Within ML-r2SCAN+rVV10, P-421m BaTe3(100) on Fm-3m CaF2(110), fit 2 (remark: this method failed a lab check) is found to have a work per unit area to separate the interface into two free surfaces of 0.22 J/m^2.
Within ML-r2SCAN+rVV10, I4/mmm Ba2ZnN2(110) on P63/mmc InGaO3(10-12) (remark: this method failed a lab check) is found to have a work per unit area to separate the interface into two free surfaces of 1.48 J/m^2.
R-3m GeSb2Te4(0001) on R3c LiTaO3(11-20) was studied in ML-r2SCAN+rVV10 (remark: this method failed a lab check), where its work per unit area to separate the interface into two free surfaces equals 0.31 J/m^2.
the Zr(10-10)/CaF2(110) interface, coincidence cell 2 was studied in ML-r2SCAN+rVV10 (remark: this method failed a lab check), where its work per unit area to separate the interface into two free surfaces equals 1.07 J/m^2.
P4/mmm FePt(100) on R3m MoS2(0001) was studied in ML-r2SCAN+rVV10 (remark: this method failed a lab check), where its work per unit area to separate the interface into two free surfaces equals 1.42 J/m^2.
Within ML-r2SCAN+rVV10, the Sr2SnS4(100)/TiO2(101) (I41/amd) interface (remark: this method failed a lab check) is found to have a work per unit area to separate the interface into two free surfaces of 0.61 J/m^2.
Within ML-r2SCAN+rVV10, P63/mmc Cr2AlC(10-10) on Pnna GeAsSe(001) (remark: this method failed a lab check) is found to have a work per unit area to separate the interface into two free surfaces of 0.70 J/m^2.
the Au(111)/GaAs(110) interface was studied in ML-r2SCAN+rVV10 (remark: this method failed a lab check), where its work per unit area to separate the interface into two free surfaces equals 1.21 J/m^2.